{"formula": "(110) Ca1 O1 Sc1 Y2 surface", "sg": "P4/mmm", "xc": "ML-r2SCAN", "electron work function [eV]": 2.9}
{"formula": "Ba1 Cu1 Si3", "sg": "I4mm", "xc": "ML-r2SCAN", "bulk elastic modulus [GPa]": 77}
{"formula": "Ga4 Nb1 Zr1", "sg": "Pmmm", "xc": "ML-r2SCAN", "heat of formation [eV per atom]": -0.5}
{"formula": "YHfTiIr2", "sg": "I-4m2", "xc": "ML-r2SCAN", "ω_p [eV]": 3.3}
{"formula": "amorphous Sr53Ta47 oxide", "xc": "ML-r2SCAN+rVV10", "remark": "a learned potential made the glass", "density [g/cm³]": 6.2}
{"formula": "Hf2 La1", "sg": "C2/c", "xc": "ML-r2SCAN", "shear modulus μ [GPa]": 34}
{"formula": "ordered TiSi0.5Ge0.5OF6", "sg": "R3", "xc": "ML-HSE06", "predicted bandgap [eV]": 6.1}
{"formula": "amorphous Zr57Ti19Nb15Ta9 oxide", "xc": "ML-r2SCAN with HSE06's shift", "remark": "a learned potential made the glass; this method failed a lab check", "predicted optical band gap (Tauc) [eV]": 4.3}
{"formula": "amorphous Te-S-Ge-Si (25 at.% S, 23 at.% Ge and 20 at.% Si, balance Te)", "xc": "ML-r2SCAN+rVV10", "remark": "a learned potential made the glass", "formation energy relative to the pure elements [eV per atom]": -0.2}
{"formula": "perovskite CaOsO3", "xc": "ML-r2SCAN", "ω_p [eV]": 2.6}
{"formula": "C12H8B2I2", "sg": "C2/m", "xc": "ML-HSE06", "predicted bandgap [eV]": 2.7}
{"formula": "In0.1875Al0.6875Ga0.125N/ZnO heterojunction, (10−10) orientation, at the in-plane lattice constant of AlN", "xc": "ML-HSE06+SOC", "remark": "this method failed a lab check", "conduction band offset of ZnO with respect to In0.1875Al0.6875Ga0.125N [eV]": -0.6}
{"formula": "Sr3Ca9Al8P12N4", "sg": "I212121", "case": "Al on Ca's site", "xc": "ML-DD-RSH-CAM", "remark": "further charges may be stable", "(0/−1) thermodynamic transition level above the valence band edge [eV]": 2.0}
{"formula": "H1 O3 Te1", "sg": "Pna21", "xc": "ML-HSE06", "electronic contribution to the dielectric constant": 3.9}
{"formula": "a-Al2O3 covered by SbY, with 2 O/nm² at the interface", "xc": "ML-r2SCAN", "remark": "a learned potential made the glass; this method failed a lab check", "effective work function of the metal on the dielectric [eV]": 3.8}
{"formula": "Zr7Te10", "sg": "P-1", "xc": "ML-r2SCAN", "predicted bandgap [eV]": 0.0}
{"formula": "amorphous Al-Ba-Hf-O (cation ratio Al:Ba:Hf = 80:11:9)", "xc": "ML-r2SCAN+rVV10", "remark": "a learned potential made the glass", "formation energy relative to the pure elements [eV per atom]": -3.3}
{"formula": "Tl/6H-SiC(000-1) stack", "xc": "ML-r2SCAN", "interfacial energy [J/m2]": 2.2}
{"formula": "Pnma CaTiO3(010) on Fm-3m HfB12(110)", "xc": "ML-r2SCAN+rVV10", "remark": "this method failed a lab check", "interface separation energy [J/m2]": 2.4}
{"formula": "Mg4 P5 Sn1 Te9", "sg": "I-42d", "xc": "ML-r2SCAN, quasi-harmonic to first order", "α_V/3 at room temperature (r2SCAN) [ppm/K]": 10}
{"formula": "Ga3Ti(NO2)4(NO3)16", "sg": "I-4", "xc": "ML-HSE06", "predicted bandgap [eV]": 0.7}
{"formula": "β-Ga2O3/β-(AlxGa1−x)2O3 (x = 0.625) heterojunction, (001) orientation, at the in-plane lattice constant of β-Al0.5In0.5GaO3", "xc": "an ML model of a dielectric-dependent hybrid+SOC", "remark": "this method failed a lab check", "conduction band offset of β-Al1.25Ga0.75O3 with respect to β-Ga2O3 [eV]": 1.0}
{"formula": "Y2TeO6", "sg": "P321", "case": "neutral Y vacancy, Y-rich", "xc": "ML-r2SCAN", "E_form [eV]": 14.9}
{"formula": "(010) Cu1 Ga1 O5 Te2 U4 surface", "sg": "Cm", "xc": "ML-r2SCAN", "surface formation energy [J/m2]": 0.8}
{"formula": "(001) Ba4 Ca2 I2 O20 Rb2 Zr7 surface", "sg": "Fmm2", "xc": "ML-r2SCAN+rVV10", "surface formation energy [J/m2]": 0.1}
{"formula": "Mg3WN4", "sg": "Pmn21", "xc": "ML-r2SCAN and r2SCAN+rVV10", "ε(0)": 9}
{"formula": "Na3 Se3 Sr1", "sg": "R-3", "xc": "ML-r2SCAN+rVV10", "bulk elastic modulus [GPa]": 28}
{"formula": "Cs4 O24 Sn1 Te6 Ti1", "sg": "P21212", "xc": "ML-r2SCAN", "high-frequency dielectric constant ε_∞ (r2SCAN)": 3.5}
{"formula": "a-ZrO2 covered by crystalline ScHf, with 7 O/nm² at the interface", "xc": "ML-r2SCAN", "remark": "a learned potential made the glass; this method failed a lab check", "effective work function of the metal on the dielectric [eV]": 3.4}
{"formula": "(100) Yb1 Zn2 surface", "sg": "C2", "xc": "ML-r2SCAN", "electron work function [eV]": 3.3}
{"formula": "Bi1 C1 Cu2", "sg": "P63/mmc", "xc": "ML-r2SCAN", "ρ(300 K) [μΩ cm]": 14}
{"formula": "Cs2 F12 Fr2 Ga1 Na2 Tl1", "sg": "P-1", "xc": "ML-r2SCAN", "electronic contribution to the dielectric constant": 2.3}